Values estimated by a neural network (not calculations)

With ML-r²SCAN+rVV10 with HSE06 band edges, we obtain for Sn(100) bonded to CuAlO2(01−12) (delafossite structure) an electron barrier of 1.56 eV. Calculations on a film of Fe4N(111) [Pm-3m] on LiF(100) [Fm-3m], lattice match 2 with ML-r²SCAN+rVV10 (remark: this method failed a lab check) yield a work of separation of 0.52 J/m². Calculations on SrAl4O6 (space group P-31c) with ML-DFT (r2SCAN) yield a static dielectric constant of 9.5. With ML-r²SCAN+rVV10 with HSE06 band edges, we obtain for the TiSi2(010) [Cmcm]/ZnCr2O4(110) [Fd-3m] contact (remark: this method failed a lab check) an electron barrier of 1.93 eV.